Approximate values from a learned model for known or invented materials (not first-principles results).

[ML-r2SCAN+rVV10 shifted to the HSE06 gap] monoclinic C5H4CoVO3Nb in P21/c: refractive-index anisotropy at 589 nm = 0.3
[ML-r2SCAN+U shifted to the HSE06 gap] monoclinic Y2P5O15 in Pc: refractive-index anisotropy at 589 nm = 0.09
[ML-r2SCAN+U shifted to the HSE06 gap] Mg3Ni3SbIrO10 in Cc: refractive-index anisotropy at 589 nm = 0.07
[ML-r2SCAN shifted to the HSE06 gap] orthorhombic Gd3YS6 in Pnnm: refractive-index anisotropy at 589 nm = 0.09